# Estimates from a network trained on simulations for possibly hypothetical materials (not calculations)

ZnSTe (Te content 68.75%)/In0.75Ga0.25As0.1875P0.8125 interface, coherently strained to (001)-oriented InP | ML-HSE06 + SOC | estimated band gap of In0.75Ga0.25As0.1875P0.8125: 1.2 eV
Ca12La2C3N14 (C2/c) | ML-DFT-r2SCAN | maximum phonon wavenumber: 2012 1/cm
FeAs3O11 (No. 15) | ML-r2SCAN+U | mean-field estimate of the ordering temperature: 23 K
Ge2SrWO6 (C2/m) | ML-DFT-r2SCAN | n: 2.1
RaSiN2 (No. 64) | ML-DFT-r2SCAN | first-moment Debye temperature: 805 K
Fe6Sc12Te (No. 204) | ML-DFT-r2SCAN | absolute DOS spin polarization at E_F: 35 %
TiIn2Cu (I4/mmm) | ML-DFT-r2SCAN | DOS at the Fermi level: 0.48 per eV per atom
RuSc4Sb (No. 15) | ML-DFT-r2SCAN | longitudinal sound velocity v_L: 4.6 km s⁻¹